Machine-learning estimates, not calculations

Formula  Case  Theory  Remark  Result
polar orthorhombic HfO<sub>2</sub>  N<sub>i</sub> migration, 3- charge state  surrogate r²SCAN  -  migration barrier 1.32 eV
4H-SiC  Ga–O complex (Ga<sub>C</sub>–O<sub>i</sub>)  surrogate HSE06  shallow levels aren't counted  (0/+) donor level above the valence band 1.17 eV